Crystal, Symmetry, System, Functional, Result
LiRbZrTe3, P21/c, -, ML-r2SCAN meta-GGA, cohesive energy 3.62 eV/atom
AlB2-type YSi2(11-20)/fcc Al(111) junction, -, -, ML-r²SCAN+rVV10, shortest distance across 2.54 Å
H2BrNO6, Pbam, -, ML-r²SCAN+rVV10, Young's modulus 21.8 GPa
K3NdP2S8, C2/c, -, ML-r²SCAN+rVV10, isochoric specific heat at 298 K 0.535 J/(g K)
Ba5SnIr2Pt7Au8, Fmmm, -, ML-r2SCAN meta-GGA, resistivity times mean free path along best axis 26.9 ×10⁻¹⁶ Ω m²
LaHfNbO5, P42/m, -, ML-r²SCAN shifted to the HSE06 gap, birefringence at 589 nm 0.67
Co3Ni3Rh2, Pmmn, -, ML-r2SCAN meta-GGA, interband ε2 (1 eV) 48.2
Ag2FeAs4, P-4m2, -, ML-r²SCAN+rVV10, bulk over shear modulus 3.51
rhombohedral RbIO3(11-20) deposited on orthorhombic K2Se3(100), -, -, ML-r²SCAN+rVV10 with HSE06 band edges, conduction offset (film less substrate) 0.55 eV
Ba5Se12S8Br30, P43212, -, ML-r²SCAN+rVV10 shifted to the HSE06 gap, birefringence at long wavelengths 0.139
Ba2IrPt3Bi4, P-4m2, -, ML-r²SCAN+rVV10, estimated band gap with spin-orbit coupling 0.00 eV
Ca2TiS4, P21/m, at 300 K, ML-r²SCAN+rVV10, isochoric heat capacity 1.57 MJ/(m³ K)